Estimated by a model fitted to DFT

ML-estimated r²SCAN+rVV10 gives Al3Sc(111) deposited on rock salt-structured NbC(001) (remark: this method has passed no lab check, and failed one on pairs that react) an ideal work of separation of 2.13 J m⁻². ML-estimated r²SCAN+rVV10 predicts that tetragonal Nb5Ge3(110)/orthorhombic YSi(001) has an ideal work of separation of 2.78 J m⁻². ML-estimated r²SCAN+rVV10 predicts that orthorhombic Bi2TeO5(100)/cubic CsCl(100) has an ideal work of separation of 0.19 J m⁻². ML-estimated r²SCAN+rVV10 predicts that bcc Cs(100)/tetragonal BaNb4O6(001) has an ideal work of separation of 0.74 J m⁻². ML-estimated r²SCAN+rVV10 gives I4/mcm Cr5B3(101) on Fm-3m KH(110) (remark: this method failed a lab check: work of separation) an ideal work of separation of 1.34 J m⁻². ML-estimated r²SCAN+rVV10 gives face-centered cubic Au(111)/rhombohedral CaCO3(0001) (remark: this method failed a lab check: work of separation) an ideal work of separation of 0.54 J m⁻². ML-estimated r²SCAN+rVV10 predicts that tetragonal TiGa3(112)/rhombohedral NaInSe2(10-14) (remark: this method failed a lab check: work of separation) has an ideal work of separation of 0.76 J m⁻². ML-estimated r²SCAN+rVV10 gives tetragonal Nb3Si2(110)/trigonal InSiTe3(0001) (remark: this method failed a lab check: work of separation) an ideal work of separation of 1.66 J m⁻². ML-estimated r²SCAN+rVV10 predicts that orthorhombic Pd3S(111)/rutile-type RuO2(100) has an ideal work of separation of 1.8 J m⁻². ML-estimated r²SCAN+rVV10 gives orthorhombic TiSi(001)/hexagonal Mg(10-11) an ideal work of separation of 1.83 J m⁻². ML-estimated r²SCAN+rVV10 predicts that Sb(0001) deposited on rhombohedral perovskite-structured LaAlO3(10−14) (remark: this method failed a lab check: a work of adhesion's change between two substrates) has an ideal work of separation of 0.4 J m⁻². ML-estimated r²SCAN+rVV10 gives Fm-3m K2PdCl6(111) on P63/mmc Sc2O2S(0001) an ideal work of separation of 0.48 J m⁻². ML-estimated r²SCAN+rVV10 predicts that Fd-3m LaNi2(100) on P-3m1 Ge2Sb2Te5(0001) (remark: this method failed a lab check: work of separation) has an ideal work of separation of 2.28 J m⁻². ML-estimated r²SCAN+rVV10 gives Ag(001) deposited on B-terminated aluminium diboride-structured MgB2(0001) (remark: this method has passed no lab check, and failed one on pairs that react) an ideal work of separation of 2.73 J m⁻². ML-estimated r²SCAN+rVV10 predicts that Ru(0001) deposited on rock salt-structured CaO(001) (remark: this method failed a lab check: a work of adhesion's change between two substrates) has an ideal work of separation of 1.01 J m⁻². ML-estimated r²SCAN+rVV10 predicts that α-Ti3SiC2(0001)/cubic CdTe(111)B (remark: this method failed a lab check: work of separation) has an ideal work of separation of 2.88 J m⁻². ML-estimated r²SCAN+rVV10 predicts that cubic V3Si(100)/3R-CuCrO2(1-102) (remark: this method failed a lab check: work of separation) has an ideal work of separation of 2.14 J m⁻². ML-estimated r²SCAN+rVV10 predicts that Cu3Au-type VIr3(100)/orthorhombic CsS(010) (remark: this method failed a lab check: work of separation) has an ideal work of separation of 1.72 J m⁻². ML-estimated r²SCAN+rVV10 predicts that body-centered cubic Mo(111)/orthorhombic V2B3(111) has an ideal work of separation of 4.27 J m⁻². ML-estimated r²SCAN+rVV10 gives RuAl(110) deposited on CuAl2-structured Ta2Si(101) (remark: this method has passed no lab check, and failed one on pairs that react) an ideal work of separation of 4.49 J m⁻². ML-estimated r²SCAN+rVV10 predicts that P4/nmm ZrSiSe(001) on Fm-3m ScB12(100) has an ideal work of separation of 0.88 J m⁻². ML-estimated r²SCAN+rVV10 gives orthorhombic NiSi(001)/cubic NbC(100) an ideal work of separation of 2.33 J m⁻². ML-estimated r²SCAN+rVV10 predicts that Cu(001) on TaSi2(11−21) (C40 structure) (remark: this method has passed no lab check, and failed one on pairs that react) has an ideal work of separation of 3.18 J m⁻². ML-estimated r²SCAN+rVV10 gives rutile-type RuO2(110)/B35 CoSn(0001) an ideal work of separation of 2.4 J m⁻². ML-estimated r²SCAN+rVV10 gives trigonal SiTe2(0001)/L12 VRh3(100) an ideal work of separation of 2.81 J m⁻². ML-estimated r²SCAN+rVV10 predicts that orthorhombic ScGe(001)/TiO2(101) (I4_1/amd) (remark: this method failed a lab check: work of separation) has an ideal work of separation of 1.47 J m⁻². ML-estimated r²SCAN+rVV10 predicts that Pnnm CuSe2(010) on Fd-3m Ti2C(111) has an ideal work of separation of 4.18 J m⁻². ML-estimated r²SCAN+rVV10 gives F-43m ZnS(110) on F-43m CuBr(110) an ideal work of separation of 0.85 J m⁻². ML-estimated r²SCAN+rVV10 gives rutile-type RuO2(110)/cubic TbHg(110) an ideal work of separation of 4.13 J m⁻². ML-estimated r²SCAN+rVV10 predicts that P6/mmm MgB2(10-10) on C2/m AlNbO4(001) (remark: this method failed a lab check: work of separation) has an ideal work of separation of 1.57 J m⁻². ML-estimated r²SCAN+rVV10 gives Ag(111) deposited on wolframite-structured InTaO4(−111) (remark: this method failed a lab check: a work of adhesion's change between two substrates) an ideal work of separation of 0.77 J m⁻². ML-estimated r²SCAN+rVV10 gives tetragonal Pt2Si(100)/L-Mg2NF(101) (remark: this method failed a lab check: work of separation) an ideal work of separation of 1.28 J m⁻².